{"compound": "tetragonal Nb4CO", "space_group": "I4_1md, no. 109", "system": "(110) face", "method": "ML-r²SCAN", "specific surface energy [J/m^2]": 2.5}
{"compound": "tetragonal CoP2O7", "space_group": "P-4m2, no. 115", "system": "(112) face", "method": "ML-r2SCAN+U", "specific surface energy [J/m^2]": 0.6}
{"compound": "tetragonal RuAuBi", "space_group": "P4/nmm, no. 129", "system": "(001) face", "method": "ML-r²SCAN", "specific surface energy [J/m^2]": 0.4}
{"compound": "monoclinic Y5Ta3Si4", "space_group": "Pm, no. 6", "system": "(010) face", "method": "ML-r²SCAN", "specific surface energy [J/m^2]": 1.5}
{"compound": "hexagonal TiBaAl", "space_group": "P6_3/mmc, no. 194", "system": "(10-13) face", "method": "ML-r²SCAN", "specific surface energy [J/m^2]": 0.6}
{"compound": "Bi", "space_group": "Cmce", "system": "(001) surface", "method": "ML-r2SCAN+rVV10", "specific surface energy [J/m^2]": 0.3}
{"compound": "cubic Hf3TaO4", "space_group": "Pm-3m, no. 221", "system": "(310) face", "method": "ML-r²SCAN", "specific surface energy [J/m^2]": 1.4}
{"compound": "orthorhombic Nb6ON2", "space_group": "Pnnm, no. 58", "system": "(001) face", "method": "ML-r2SCAN+rVV10", "specific surface energy [J/m^2]": 2.9}
{"compound": "orthorhombic CePF", "space_group": "Cmce, no. 64", "system": "(310) face", "method": "ML-r²SCAN", "specific surface energy [J/m^2]": 0.7}
{"compound": "BaPoO3", "space_group": "Imma", "system": "(001) surface", "method": "ML-r²SCAN", "specific surface energy [J/m^2]": 0.5}
{"compound": "tetragonal Fe4SbO4(AsO4)3", "space_group": "P-4m2, no. 115", "system": "(100) face", "method": "ML-r²SCAN", "specific surface energy [J/m^2]": 0.7}
{"compound": "Zn2InSb2", "space_group": "P-3m1", "system": "(0001) surface", "method": "ML-r2SCAN+rVV10", "specific surface energy [J/m^2]": 0.4}